Q: What does ML-r2SCAN+rVV10 give for TlNbOI<sub>4</sub> in #5?
A: The electron effective mass is 0.83 m0.

Task: estimate the ML-r2SCAN+rVV10, without spin-orbit coupling, over all directions result for MgN in #216.
Answer: electron effective mass 0.46 m0